InZnLa3Se7 [P6_3] | ML-r2SCAN+rVV10 | electron effective mass: 1.12 m_e
InAuMgS2 [P3m1] | ML-r2SCAN+rVV10 | electron effective mass: 0.275 m_e
OsRb3O5 [Cmcm] | ML-r²SCAN | electron effective mass: 5.3 m_e
ZnYNaSe3O12 [Pca2_1] | ML-r²SCAN | electron effective mass: 0.56 m_e